Estimates, from a fitted model

# ML-estimated elastic stiffness c_44 [gigapascals]; ML-estimated hardness [gigapascals]
titanium boride TiB₁₂: 263, 32.8
MnCo intermetallic (Pm3̄m, cubic): 133, 4.21
RbSNi₂B₂: 40.1, 6.3
Pm-3m BaSn0.64Si0.36O3: 121, 11.4
PbMg0.54Nb0.46O3: 72, 5.9
GeCI₃: 5.4, 1.37
MnNi₂ intermetallic: 116, 2.76
ErTaCd₃Sn₃O₁₃: 59, 7.6